Estimates, from a fitted model

# ML-estimated highest zone-center phonon frequency [cm^-1]; ML-estimated formation enthalpy [eV/atom]
Ba4Ga3Si20 = 430 -0.24
LaSbNi2O6 = 714 -2.10
SrTePbF2O5 = 752 -1.95
Li9P5C3O11 = 1352 -2.10
HgAg3(IrO3)2 = 669 -0.54
Be0.9Al1.9917Cr0.0067Fe0.0016Co0.1O4 = 923 -3.32
NaPr2Ag3Te5 = 175 -0.98
CeZnGe = 232 -0.71